Predictions of a model fitted to DFT for materials that may not exist (not first-principles results)

We ran ML-DFT-r2SCAN on amorphous Mg58Si27Y15 oxide (remark: a learned potential made the glass) and found that its predicted bandgap with tail states is 4.14 eV.

When monoclinic Ga₃SiB₉O₂₀ [#13] is calculated with ML-DD-r2SCANH with spin-orbit coupling, the predicted band gap is 8.90 eV.

When the (100) cubic Zr₃Ti₂Cd₄WO₁₇ surface [#229] is calculated with ML-r2SCAN+rVV10, the surface formation energy is 1.42 J/m2.

When the tetragonal Ba₃TiS₅(001)/rhombohedral AgScO₂(0001) interface, coincidence cell 3 is calculated with ML-r2SCAN+rVV10 with HSE06 band edges, the ΔE_v (film relative to the substrate) is 1.00 eV.